Output of a DFT surrogate for real and hypothetical materials.

ML-r²SCAN+rVV10 predicts that bilayer MgBr2 (remark: this method failed a lab check) has a work of separation of 0.17 J/m².
ML-r²SCAN+rVV10 gives 2L-La2SnBr2 (SG 166) (remark: this method failed a lab check) a work of separation of 0.22 J/m².
ML-r²SCAN+rVV10 predicts that the Sb2CS2 homobilayer (remark: this method failed a lab check) has a work of separation of 0.32 J/m².
ML-r²SCAN+rVV10 predicts that bilayer CuSe (remark: this method failed a lab check) has a work of separation of 0.37 J/m².
ML-r²SCAN+rVV10 predicts that the TaNi2Te2 homobilayer (remark: this method failed a lab check) has a work of separation of 0.37 J/m².
ML-r²SCAN+rVV10 gives the MnGeTe3 homobilayer (remark: this method failed a lab check) a work of separation of 0.33 J/m².
ML-r²SCAN+rVV10 gives the SrBr2 homobilayer (remark: this method failed a lab check) a work of separation of 0.22 J/m².
ML-r²SCAN+rVV10 predicts that the WFeCl5 homobilayer (remark: this method failed a lab check) has a work of separation of 0.21 J/m².